Output of a DFT surrogate for real and hypothetical materials (not simulated directly):

With ML-r2SCAN, we obtain for LuMoAl3 (C2) a density of states at the Fermi level of 0.466 per eV per atom.